Machine-learning estimates, not calculations

P$\bar{3}$1c Ti$_{3}$O(0001)/P$\bar{3}$1m Ta$_{2}$N(0001) by surrogate r2SCAN+rVV10 => work of separation 6.6 J/m²